Predictions of a model fitted to DFT for real and hypothetical materials (not first-principles results)

With ML-r2SCAN+rVV10, we obtain for hafnium niobium oxide glass (Nb/(Hf+Nb) = 0.09) (remark: a learned potential made the glass) a formation energy per atom (E_form) of -3.65 eV atom⁻¹.
With ML-r2SCAN+rVV10, we obtain for tin gallium tungsten oxide glass (Ga/(Sn+Ga+W) = 0.16, W/(Sn+Ga+W) = 0.06) (remark: a learned potential made the glass) a formation energy per atom (E_form) of -1.80 eV atom⁻¹.
With ML-r2SCAN+rVV10, we obtain for GeAlZrON glass (15.9 at.% Ge, 12.3 at.% Al, 7.9 at.% Zr, 59.4 at.% O and 4.5 at.% N) (remark: a learned potential made the glass) a formation energy per atom (E_form) of -2.49 eV atom⁻¹.
With ML-r2SCAN+rVV10, we obtain for In–Sb–Se glass (23 at.% In, 24 at.% Sb and 53 at.% Se) (remark: a learned potential made the glass) a formation energy per atom (E_form) of -0.33 eV atom⁻¹.
With ML-r2SCAN+rVV10, we obtain for bismuth aluminum tantalum oxide glass (Al/(Bi+Al+Ta) = 0.08, Ta/(Bi+Al+Ta) = 0.07) (remark: a learned potential made the glass) a formation energy per atom (E_form) of -1.62 eV atom⁻¹.
With ML-r2SCAN, we obtain for amorphous Fe47Ti33Hf20 (remark: a learned potential made the glass) a formation energy per atom (E_form) of 0.02 eV atom⁻¹.
Calculations on Sn-In-Ga-O glass (cation ratio Sn:In:Ga = 62:22:16) with ML-r2SCAN+rVV10 (remark: a learned potential made the glass) yield a formation energy per atom (E_form) of -1.79 eV atom⁻¹.
Calculations on zirconium aluminum germanium oxide glass (Al/(Zr+Al+Ge) = 0.34, Ge/(Zr+Al+Ge) = 0.16) with ML-r2SCAN+rVV10 (remark: a learned potential made the glass) yield a formation energy per atom (E_form) of -3.20 eV atom⁻¹.
Calculations on zirconium lanthanum titanium hafnium oxide glass (La/(Zr+La+Ti+Hf) = 0.23, Ti/(Zr+La+Ti+Hf) = 0.15, Hf/(Zr+La+Ti+Hf) = 0.13) with ML-r2SCAN+rVV10 (remark: a learned potential made the glass) yield a formation energy per atom (E_form) of -3.67 eV atom⁻¹.
With ML-r2SCAN+rVV10, we obtain for zirconium aluminum hafnium lanthanum oxide glass (Al/(Zr+Al+Hf+La) = 0.27, Hf/(Zr+Al+Hf+La) = 0.12, La/(Zr+Al+Hf+La) = 0.07) (remark: a learned potential made the glass) a formation energy per atom (E_form) of -3.59 eV atom⁻¹.
Calculations on Si0.407C0.593:H glass (19 at.% H, mass density 2.401 g cm⁻³) with ML-r2SCAN+rVV10 (remark: a learned potential made the glass) yield a formation energy per atom (E_form) of 0.16 eV atom⁻¹.
With ML-r2SCAN+rVV10, we obtain for amorphous Au59Ni27H14 at 2.640 g/cm³ (remark: a learned potential made the glass) a formation energy per atom (E_form) of 0.16 eV atom⁻¹.
Calculations on amorphous Zn87Sn13 oxide with ML-r2SCAN+rVV10 (remark: a learned potential made the glass) yield a formation energy per atom (E_form) of -1.58 eV atom⁻¹.
With ML-r2SCAN+rVV10, we obtain for Bi–Mg–Sb–S glass (21 at.% Bi, 17 at.% Mg, 34 at.% Sb and 28 at.% S) (remark: a learned potential made the glass) a formation energy per atom (E_form) of -0.40 eV atom⁻¹.
With ML-r2SCAN+rVV10, we obtain for aluminum niobium phosphorus oxide glass (Nb/(Al+Nb+P) = 0.27, P/(Al+Nb+P) = 0.04) (remark: a learned potential made the glass) a formation energy per atom (E_form) of -3.07 eV atom⁻¹.
With ML-r2SCAN+rVV10, we obtain for silicon hafnium potassium oxide glass (Hf/(Si+Hf+K) = 0.33, K/(Si+Hf+K) = 0.09) (remark: a learned potential made the glass) a formation energy per atom (E_form) of -3.19 eV atom⁻¹.
Calculations on amorphous Si33As22Sb4Se41 with ML-r2SCAN+rVV10 (remark: a learned potential made the glass) yield a formation energy per atom (E_form) of -0.18 eV atom⁻¹.
Calculations on tin indium silicon oxide glass (In/(Sn+In+Si) = 0.41, Si/(Sn+In+Si) = 0.07) with ML-r2SCAN+rVV10 (remark: a learned potential made the glass) yield a formation energy per atom (E_form) of -1.85 eV atom⁻¹.
Calculations on Al–In–Se glass (31 at.% Al, 16 at.% In and 53 at.% Se) with ML-r2SCAN+rVV10 (remark: a learned potential made the glass) yield a formation energy per atom (E_form) of -0.85 eV atom⁻¹.
With ML-r2SCAN+rVV10, we obtain for Ge–Sb–Te–S glass (23 at.% Ge, 5 at.% Sb, 16 at.% Te and 56 at.% S) (remark: a learned potential made the glass) a formation energy per atom (E_form) of -0.19 eV atom⁻¹.
Calculations on amorphous C69Si25N6 at 2.118 g/cm³ with ML-r2SCAN+rVV10 (remark: a learned potential made the glass) yield a formation energy per atom (E_form) of 0.44 eV atom⁻¹.
With ML-r2SCAN+rVV10, we obtain for amorphous Si64Ge24Zr12 oxide (remark: a learned potential made the glass) a formation energy per atom (E_form) of -2.73 eV atom⁻¹.
With ML-r2SCAN+rVV10, we obtain for aluminum calcium oxide glass (Ca/(Al+Ca) = 0.37) (remark: a learned potential made the glass) a formation energy per atom (E_form) of -3.28 eV atom⁻¹.
With ML-r2SCAN+rVV10, we obtain for aluminum indium zinc tin oxide glass (In/(Al+In+Zn+Sn) = 0.22, Zn/(Al+In+Zn+Sn) = 0.22, Sn/(Al+In+Zn+Sn) = 0.19) (remark: a learned potential made the glass) a formation energy per atom (E_form) of -2.26 eV atom⁻¹.
With ML-r2SCAN+rVV10, we obtain for aluminum zirconium silicon oxide glass (Zr/(Al+Zr+Si) = 0.09, Si/(Al+Zr+Si) = 0.07) (remark: a learned potential made the glass) a formation energy per atom (E_form) of -3.25 eV atom⁻¹.
With ML-r2SCAN+rVV10, we obtain for Ge–Si–Te–Se glass (5 at.% Ge, 12 at.% Si, 74 at.% Te and 9 at.% Se) (remark: a learned potential made the glass) a formation energy per atom (E_form) of 0.03 eV atom⁻¹.
Calculations on indium tin germanium oxide glass (Sn/(In+Sn+Ge) = 0.4, Ge/(In+Sn+Ge) = 0.03) with ML-r2SCAN+rVV10 (remark: a learned potential made the glass) yield a formation energy per atom (E_form) of -1.77 eV atom⁻¹.
With ML-r2SCAN+rVV10, we obtain for zirconium lanthanum aluminum oxide glass (La/(Zr+La+Al) = 0.17, Al/(Zr+La+Al) = 0.17) (remark: a learned potential made the glass) a formation energy per atom (E_form) of -3.64 eV atom⁻¹.
Calculations on amorphous Ta55Cu26Hf19 oxide with ML-r2SCAN+rVV10 (remark: a learned potential made the glass) yield a formation energy per atom (E_form) of -2.89 eV atom⁻¹.
With ML-r2SCAN+rVV10, we obtain for Ge–Sb–Se–S glass (5 at.% Ge, 22 at.% Sb, 7 at.% Se and 66 at.% S) (remark: a learned potential made the glass) a formation energy per atom (E_form) of -0.11 eV atom⁻¹.
Calculations on amorphous In58Sn26Al16 oxide with ML-r2SCAN+rVV10 (remark: a learned potential made the glass) yield a formation energy per atom (E_form) of -1.99 eV atom⁻¹.
With ML-r2SCAN+rVV10, we obtain for HfAlON glass (33.2 at.% Hf, 2.9 at.% Al, 50.5 at.% O and 13.4 at.% N) (remark: a learned potential made the glass) a formation energy per atom (E_form) of -3.24 eV atom⁻¹.